Compound & Space group & Functional & Remark & Estimated bandgap energy [eV] \\
\hline
Rb$_{2}$BaNpS$_{4}$ & P2/m, #10 & ML-hybrid DFT (HSE06) & - & 2.3 \\
Ag$_{2}$ZnTiSe$_{4}$ & Pmn2$_{1}$, #31 & ML-hybrid DFT (HSE06) & - & 1.7 \\
AgCrO2(PO4) & Pna21 & ML-hybrid DFT (HSE06) & - & 2.5 \\
KBS$_{4}$O$_{12}$Cl$_{4}$ & Aea2, #41 & ML-hybrid DFT (HSE06) & - & 6.1 \\
LaZr$_{3}$AlTe$_{3}$S$_{14}$ & P2$_{1}$2$_{1}$2$_{1}$, #19 & ML-hybrid DFT (HSE06) & - & 1.9 \\
Ca$_{2}$Sc$_{3}$Bi$_{3}$TeO$_{13}$ & C2/m, #12 & ML-hybrid DFT (HSE06) & - & 2.7 \\
TlZnP$_{3}$O$_{9}$ & P$\bar{1}$, #2 & ML-hybrid DFT (HSE06) & - & 6.1 \\
MgTcSn$_{62}$ & R3m, #160 & ML-hybrid DFT (HSE06) & - & 0.2 \\
V$_{9}$CrI$_{2}$F$_{32}$ & C2/m, #12 & ML-hybrid DFT (HSE06) & - & 1.6 \\
full-Heusler Na$_{2}$TlSb & - & ML-hybrid DFT (HSE06) & - & 0.5 \\
BaCdSb & C2/m, #12 & ML-hybrid DFT (HSE06) & - & 0.6 \\
CaLa$_{3}$P$_{4}$ & Pm$\bar{3}$m, #221 & ML-hybrid DFT (HSE06) & - & 0.0 \\
Ba$_{2}$Ge$_{2}$N$_{5}$ & P$\bar{1}$, #2 & ML-DD-r2SCANH with spin-orbit coupling & - & 2.1 \\
Sn$_{5}$P$_{2}$Sb$_{2}$Te$_{10}$ & P2$_{1}$/c, #14 & ML-hybrid DFT (HSE06) & - & 0.3 \\
LiPaCl$_{6}$ & R$\bar{3}$, #148 & ML-hybrid DFT (HSE06) & - & 4.1 \\
YCuSeS & Pnma, #62 & ML-hybrid DFT (HSE06) & - & 2.2 \\
Cu$_{2}$LuBO$_{4}$ & I$\bar{4}$, #82 & ML-hybrid DFT (HSE06) & - & 2.0 \\
Li$_{3}$La$_{6}$ZnIr$_{3}$O$_{19}$ & P1, #1 & ML-hybrid DFT (HSE06) & - & 1.2 \\
NaSrSmP$_{2}$ & I$\bar{4}$m2, #119 & ML-HSEsol & 4f levels left out & 1.1 \\
Ti4SbNbO13 & P2/m & ML-hybrid DFT (HSE06) & - & 3.3 \\
Lu$_{6}$AlTlS$_{12}$ & Ia$\bar{3}$, #206 & ML-HSEsol & - & 1.5 \\
Mg$_{2}$YBr & R$\bar{3}$m, #166 & ML-HSEsol & - & 0.0 \\
CaBiCuSbO$_{6}$ & P2$_{1}$, #4 & ML-hybrid DFT (HSE06) & - & 3.2 \\
Na$_{2}$La$_{2}$Si$_{3}$Te$_{10}$ & I4/mmm, #139 & ML-GW (G0W0 from r2SCAN) & - & 1.9 \\
Na$_{2}$Sm$_{4}$CdGe$_{3}$O$_{14}$ & Cc, #9 & ML-QSGW & 4f levels left out & 7.0 \\
cadmium metatantalate & Pnma, #62 & ML-GW (G0W0 from r2SCAN) & - & 5.0 \\
K$_{5}$Li$_{2}$Te$_{2}$ & P4/nmm, #129 & ML-hybrid DFT (HSE06) & - & 0.0 \\
CsRbTl$_{2}$F$_{4}$ & P2/m, #10 & ML-hybrid DFT (HSE06) & - & 4.4 \\
Sr$_{2}$Li$_{3}$Nb$_{10}$N$_{3}$O$_{24}$ & Pnc2, #30 & ML-hybrid DFT (HSE06) & - & 3.0 \\
RbScIn$_{2}$Br$_{6}$ & R$\bar{3}$, #148 & ML-hybrid DFT (HSE06) & - & 3.7 \\
Zn$_{2}$Hg$_{2}$OBr$_{6}$ & Fd$\bar{3}$m, #227 & ML-hybrid DFT (HSE06) & - & 2.1 \\
La$_{8}$FeGa$_{3}$In$_{4}$O$_{24}$ & P$\bar{1}$, #2 & ML-hybrid DFT (HSE06) & - & 4.1 \\